Surrogate-model predictions

1. La(111) on TiSi(110): ML-estimated r2SCAN+rVV10 (remark: this method has passed no lab check, and failed one on pairs that react) work of separation W_sep 2.4 J/m²
2. R-3m Sr2NI(10-11) on Pmc21 AlGaN2(010) [wurtzite (10-10)]: ML-estimated r2SCAN+rVV10 work of separation W_sep 0.8 J/m²
3. NiAl(110) on CeO2(111) (fluorite structure): ML-estimated r2SCAN+rVV10 (remark: this method failed a lab check: a work of adhesion's change between two substrates) work of separation W_sep 1.6 J/m²
4. Fm-3m Cu(111) on R-3m Ba2PCl(0001): ML-estimated r2SCAN+rVV10 (remark: this method failed a lab check: work of separation) work of separation W_sep 0.6 J/m²
5. I4/mcm CuAl2(101) on Pnma LaScO3(001): ML-estimated r2SCAN+rVV10 (remark: this method failed a lab check: work of separation) work of separation W_sep 1.6 J/m²
6. trigonal Co2AlSi2(01-11)/fcc Rh(100) interface: ML-estimated r2SCAN+rVV10 work of separation W_sep 5.2 J/m²
7. I4/mmm MoSi2(001) on Pm-3m ErMg(111): ML-estimated r2SCAN+rVV10 work of separation W_sep 3.3 J/m²
8. Cmcm NbB(001) on I4/mcm Ta2Ni(110): ML-estimated r2SCAN+rVV10 work of separation W_sep 5.6 J/m²
9. Os(0001) on ZrC(110): ML-estimated r2SCAN+rVV10 (remark: this method has passed no lab check, and failed one on pairs that react) work of separation W_sep 4.8 J/m²
10. Pnma NiSi(001) on P-3m1 NiTe2(0001): ML-estimated r2SCAN+rVV10 work of separation W_sep 1.2 J/m²
11. orthorhombic SrSn(001)/orthorhombic ZnSiN2(100) interface: ML-estimated r2SCAN+rVV10 (remark: this method failed a lab check: work of separation) work of separation W_sep 1.5 J/m²
12. monoclinic HfTe3(001)/orthorhombic SrSnO3(001) interface: ML-estimated r2SCAN+rVV10 (remark: this method failed a lab check: work of separation) work of separation W_sep 0.4 J/m²